Formula, Symmetry, Case, Theory, Ionization energy [eV]
InAlSi2S6, P1, (111) surface, ML-r2SCAN meta-GGA, 6.14
TlAsO2, P21/c, (11-1) surface, ML-r2SCAN meta-GGA, 5.28